Machine-learning estimates (not simulated directly)

ML-DFT-r2SCAN run on Sc2Rh4ZnGa (space group P4/mmm) finished: elastic constant C44 = 78.6 GPa
ML-DFT-r2SCAN run on Au8Sb (space group I4/mmm) finished: elastic constant C44 = 16.7 GPa
ML-r²SCAN+U run on Ca2FeVO7 (space group R-3m) finished: elastic constant C44 = 72.7 GPa
ML-DFT-r2SCAN run on Y4HfGa5 (space group P4/mmm) finished: elastic constant C44 = 59.0 GPa
ML-r²SCAN+rVV10 run on SrCa3Cu4 (space group P3m1) finished: elastic constant C44 = 11.9 GPa
ML-DFT-r2SCAN run on MnVRh2 (space group I4/mmm) finished: elastic constant C44 = 115.7 GPa
ML-DFT-r2SCAN run on Zr3C2Te (space group R-3m) finished: elastic constant C44 = 116.4 GPa
ML-r²SCAN+rVV10 run on Zr4Cu6Ag9Sb8Te6Se12 (space group P3m1) finished: elastic constant C44 = 16.4 GPa
ML-DFT-r2SCAN run on Y6Cu2Sn3Ru4 (space group C2/c) finished: elastic constant C44 = 47.0 GPa
ML-r²SCAN+U run on MgNi9O10 (space group P-3m1) finished: elastic constant C44 = 101.8 GPa
ML-DFT-r2SCAN run on Nb4RhPt3 (space group Pmmm) finished: elastic constant C44 = 149.1 GPa
ML-DFT-r2SCAN run on Pd3IrAl4 (space group Pmmm) finished: elastic constant C44 = 95.9 GPa